Rough figures, taken from calculations and perturbed at random

We ran approximate HSE06 on F on O's site next to Y on Hf's site in HfO2 (Pca21) and found that its binding energy of the -2 complex is 0.28 eV.
We ran approximate HSE06 on the B-on-C substitution directly beside Be occupying one Si site in 4H-SiC (P63mc) (remark: B_C–Be_Si can rearrange into a lower defect) and found that its binding energy for B_C(-1) + Be_Si(-2) → B_C–Be_Si(-3) is -1.8 eV.
We ran approximate HSE06 on the nearest-neighbour pair of one Cl atom in place of a host Se atom and N at a site normally held by Se in zinc-blende ZnSe and found that its binding energy (positive if they attract) (Fermi level at the valence band's top) is 0.26 eV.
When La at a Zr site in HfZrO4 (Pc) (an ordered alloy) is calculated with approximate HSE06, the ε(0/-1) − E_V is 0.52 eV.
We ran approximate HSE06 on substitutional Al on the Ga sublattice next to an As_N substitution in α-GaN and found that its binding energy (attraction positive) for Al_Ga(0) + As_N(+1) → Al_Ga–As_N(+1) is 0.15 eV.
We ran approximate HSE06 on an empty O lattice site paired with a vacancy on the O sublattice at nearest-neighbour distance in alpha-quartz GeO2 (remark: v_O–v_O(+4) may not be converged) and found that its binding energy (positive if they attract) (v_O(+2) + v_O(+2) → v_O–v_O(+4)) is 0.35 eV.
We ran approximate HSE06 on Si on N's site next to Ti on Si's site in β-Si3N4 (remark: some electrons of Si_N–Ti_Si(-3) may be the host's own) and found that its pair binding energy (Si_N(-1) + Ti_Si(-2) → Si_N–Ti_Si(-3)) is 0.35 eV.
We ran approximate HSE06 on Ca on Al's site next to Si on Al's site in α-Al2O3 and found that its +1/0 ionization level above the VBM is 0.61 eV.
We ran approximate HSE06 on a complex of hafnium on the zirconium site and scandium substituting for zirconium in monoclinic ZrO2 (remark: the host may rearrange around Sc_Zr(+1)) and found that its equilibrium binding energy at the host's own trapped hole's level is -0.35 eV.
We ran approximate HSE06 on the 1NN complex of the V_Si defect with an empty O lattice site in hafnon, HfSiO4 (remark: v_O–v_Si can rearrange into a lower defect) and found that its -2/-3 level relative to the VBM is 5.73 eV.
We ran approximate r2SCAN on the +2 state of mobile interstitial Ni in In2O3 (Ia-3) (bixbyite, unpaired electrons: 2) and found that its energy barrier for diffusion (excluding formation) (in all three dimensions) is 1 eV.
When a vacant oxygen site next to a V_O vacancy in wurtzite BeO (P63mc) is calculated with approximate HSE06, the transition level above valence band (+2/+1) is 3.32 eV.
When interstitial B in charge state -1 in WSe2 (P63/mmc) (bulk 2H) is calculated with approximate r2SCAN, the migration energy (within the (0 0 1) plane) is 1.41 eV.
We ran approximate HSE06 on Be on C's site next to Mg on C's site in diamond and found that its binding energy associated with Be_C(0) + Mg_C(+1) → Be_C–Mg_C(+1) is 5.59 eV.
We ran approximate HSE06 on F on the O site next to Sc substituting for Mg in B1 MgO and found that its transition level above valence band (+1/0) is 6.86 eV.
When N on O's site next to Sb on Sn's site in rutile SnO2 is calculated with approximate HSE06 (remark: N_O–Sb_Sn(+6) may not be converged; the host may rearrange around N_O–Sb_Sn(+6)), the location of ε(+6/+1) above the valence band edge is 0.88 eV.
We ran approximate HSE06 on Ca occupying one Al site immediately neighbouring a single Ca atom replacing Al in wurtzite AlN and found that its binding energy associated with Ca_Al(-1) + Ca_Al(-1) → Ca_Al–Ca_Al(-2) is -0.62 eV.
When a vacancy on the Ga sublattice next to substitutional In on the Ga site in beta-Ga2O3 (C2/m) is calculated with approximate HSE06 (remark: In_Ga–v_Ga(-3) may not be converged; In_Ga–v_Ga can rearrange into a lower defect; v_Ga can rearrange into a lower defect), the fixed-charge binding energy for In_Ga(0) + v_Ga(-3) → In_Ga–v_Ga(-3) is 0.13 eV.
When the 1NN complex of Mg substituting for B with B substituting for N in bulk hexagonal BN is calculated with approximate HSE06, the fixed-charge binding energy for B_N(0) + Mg_B(0) → B_N–Mg_B(0) is 3.45 eV.
We ran approximate HSE06 on the Ge_La-V_O complex in hexagonal La2O3 and found that its E_B (neutral) is 2.43 eV.
When substitutional Sn on the Si site with substitutional S on the O site as its nearest neighbour in α-quartz SiO2 is calculated with approximate HSE06, the neutral complex dissociation energy is 1.02 eV.
When a complex of Ga substituting for Si and interstitial Mn at nearest-neighbour separation in silicon is calculated with approximate HSE06, the binding energy at E_F = the valence band's top is 1.25 eV.
When a vacant Ga site beside C at an As site in zinc-blende GaAs (F-43m) is calculated with approximate HSE06 (remark: C_As–v_Ga(0) can rearrange into a lower defect; the host may rearrange around C_As–v_Ga(0); C_As–v_Ga can rearrange into a lower defect), the transition level below conduction band (0/-1) is 1.58 eV.
We ran approximate r2SCAN on the He interstitial in Ti (P63/mmc) (hcp) and found that its diffusion barrier (in all three dimensions) is 1.01 eV.